Surrogate-model predictions

Crystal & Theory & Remark & Work of separation (WoS) [J m-2] \\
\hline
Pt$_{2}$Si(112) (I4/mmm)/K$_{2}$PtS$_{2}$(001) (Immm) & ML-estimated r2SCAN+rVV10 & this method failed a lab check: work of separation & 0.57 \\
SmRh(110) (Pm-3m)/Sr$_{3}$GeO(100) (Pnma) & ML-estimated r2SCAN+rVV10 & this method failed a lab check: work of separation & 1.15 \\
Im-3m K(100) on Pm-3m NdZn(110) & ML-estimated r2SCAN+rVV10 & - & 0.65 \\
FePt(101) (P4/mmm)/PbS(110) (Fm-3m) & ML-estimated r2SCAN+rVV10 & this method failed a lab check: work of separation & 1.25 \\
AlGaN$_{2}$(010) (Pmc2$_{1}$) [wurtzite (10-10)]/PtS(112) (P4$_{2}$/mmc) & ML-estimated r2SCAN+rVV10 & - & 1.73 \\
Zr$_{2}$InN(10-10) (P6$_{3}$/mmc)/Cu(111) (Fm-3m) & ML-estimated r2SCAN+rVV10 & - & 1.95 \\
Ta(110) (Im-3m)/RbErO$_{2}$(10-14) (R-3m) & ML-estimated r2SCAN+rVV10 & this method failed a lab check: work of separation & 1.37 \\
MgBr$_{2}$(0001) (P-3m1)/BeS(111)A (F-43m) & ML-estimated r2SCAN+rVV10 & - & 0.22 \\